Properties predicted by machine learning for materials that may not exist (not calculations):

P41212 Ti5Si4(001) on P63mc CdS(10-10) by ML-r2SCAN+rVV10 → shortest distance across the interface 2.3 angstrom